Machine-learning estimates, not calculations

Rh(111) on Ti-ended CaTiO3(010) (orthorhombic perovskite structure) | ML-predicted r2SCAN+rVV10 (remark: this method failed a lab check: a work of adhesion's change between two substrates) | work of separation 1.6 J/m²
orthorhombic VB (111) covered by D0a Cu3Al (100) | ML-predicted r2SCAN+rVV10 | work of separation 3.5 J/m²
tetragonal LaOF (101) covered by cubic Na2Se (111) | ML-predicted r2SCAN+rVV10 | work of separation 0.4 J/m²
cubic GaAs (110) covered by hexagonal Be (0001) | ML-predicted r2SCAN+rVV10 (remark: this method failed a lab check: work of separation) | work of separation 1.3 J/m²
CuAu(101) on NbO(110) (niobium monoxide structure) | ML-predicted r2SCAN+rVV10 (remark: this method has passed no lab check, and failed one on pairs that react) | work of separation 2.5 J/m²
NiAl(110) on MgF2(101) (rutile structure) | ML-predicted r2SCAN+rVV10 (remark: this method failed a lab check: a work of adhesion's change between two substrates) | work of separation 0.5 J/m²
Pm-3m NbIr3(110) on Im-3m Nb(110) | ML-predicted r2SCAN+rVV10 | work of separation 5.7 J/m²
I-42m Ag2BaGeS4(110) on Immm RbO(011) | ML-predicted r2SCAN+rVV10 | work of separation 0.6 J/m²
Al (001) on a B2O3 (01−11) (trigonal boria type) substrate | ML-predicted r2SCAN+rVV10 (remark: this method failed a lab check: a work of adhesion's change between two substrates) | work of separation 0.2 J/m²
orthorhombic NiGe (001) covered by tetragonal Ta5Si3 (211) | ML-predicted r2SCAN+rVV10 | work of separation 3.5 J/m²
hexagonal Cr2AlC (10-10) covered by orthorhombic VB (010) | ML-predicted r2SCAN+rVV10 | work of separation 3.9 J/m²
tetragonal CuInSe2 (101) covered by cubic AuZn (110) | ML-predicted r2SCAN+rVV10 (remark: this method failed a lab check: work of separation) | work of separation 1 J/m²